Surrogate-model predictions

ML-r2SCAN+rVV10 gives niobium tetratelluride (111) deposited on ruthenium diantimonide (110) (remark: this method failed a lab check: work of separation) a work of separation W_sep of 1.05 J m⁻².
ML-r2SCAN+rVV10 gives niobium monoxide (100) deposited on Cu₂ZnGeTe₄(001) (remark: this method failed a lab check: work of separation) a work of separation W_sep of 2.48 J m⁻².
ML-r2SCAN+rVV10 predicts that protactinium(110) deposited on SrGa₄(112) has a work of separation W_sep of 2.25 J m⁻².
ML-r2SCAN+rVV10 gives P6222 NbGe2(10-10) on P63/mcm Hf5Ge3(10-10) a work of separation W_sep of 3.51 J m⁻².
ML-r2SCAN+rVV10 predicts that P6/mmm YCu5(10-10) on Im-3m Na(100) has a work of separation W_sep of 1.22 J m⁻².
ML-r2SCAN+rVV10 predicts that P42/mnm TiO2(100) on I4/mmm OsAl2(101) has a work of separation W_sep of 1.79 J m⁻².
ML-r2SCAN+rVV10 predicts that tantalum nitride (101̄1) (P6̄2m) deposited on copper dialuminide (101) has a work of separation W_sep of 2.54 J m⁻².
ML-r2SCAN+rVV10 predicts that P42/mnm V8N(100) on Fm-3m SnF3(100) (remark: this method failed a lab check: work of separation) has a work of separation W_sep of 2.76 J m⁻².